Surrogate-model predictions

According to ML-HSE06, a S dopant on an O site paired with a Sb dopant on a Mg site (S_O–Sb_Mg) in MgO (Fm-3m) (remark: shallow levels aren't counted) has a (2+/+) defect level above the top of the valence band of 2.97 eV. At the surrogate HSE06 level, a Na dopant on a Hf site paired with a Ta dopant on a Hf site (Na_Hf–Ta_Hf) in HfO2 (Pca21) (remark: shallow levels aren't counted) shows a (0/2−) defect level above the top of the valence band of 1.43 eV. According to ML-predicted HSE06, Zr on Si's site next to interstitial K in diamond cubic Si (Fd-3m) has an Eb for (Zr_Si-K_i)[+] formed from Zr_Si[0] + K_i[+] (positive if bound) of 0.2 eV. According to ML-HSE06, a Mg dopant on a B site paired with a Sc dopant on a B site (Mg_B–Sc_B) in c-BN (remark: shallow levels aren't counted) has a (+/0) defect level above the top of the valence band of 0.45 eV.